Predictions of a model fitted to DFT (not simulated directly):

Formula; Symmetry; Theory; Result
barium tetrafluoroborate; C2/m, No. 12; ML-rev-vdW-DF2; ΔEf -3.4 eV atom⁻¹
magnesium gallium selenide; P2/m, No. 10; ML-hybrid DFT (HSE06); predicted energy gap 2.0 eV